| Formula | Space group | Method | Ionization energy [eV] |
|---|---|---|---|
| GeWO₅ (100) | I4̄ | ML-r2SCAN | 8.48 |